Crystal, Symmetry, System, Functional, Surface energy [J/m²]
V3Mn4Ga, Pmmm, (112) facet, ML-DFT (r2SCAN), 2.0